Estimates, from a fitted model

# ML-estimated bulk modulus [gigapascals]; ML-estimated formation enthalpy [eV/atom]; ML-estimated Young modulus [GPa]; ML-estimated volume per atom [Å³ per atom]; ML-estimated microhardness [HV]
La$_{0.98}$Ho$_{0.0005}$Eu$_{0.0095}$C$_{0.01}$AlO$_{3}$: 192 -3.73 270 10.89 1252
CeV$_{0.4}$Fe$_{1.6}$: 86 -0.14 77 17.13 455
Fe3P0.9S0.1: 160 -0.35 180 11.58 795
K2Na3V3O10: 37.6 -2.37 49 15.27 269
Na$_{3}$Eu$_{3}$Co$_{12}$BAs$_{13}$: 63 -0.51 100 16.53 557
SrRuWO6: 96 -2.18 110 13.65 636
Zr$_{0.92}$Li$_{0.08}$C$_{0.94}$: 209 -1.00 350 13.19 2475
SmRhTeO$_{6}$: 148 -1.99 170 12.89 825